The ML-estimated formation energy of SbMo2 is roughly -0.03 eV/atom.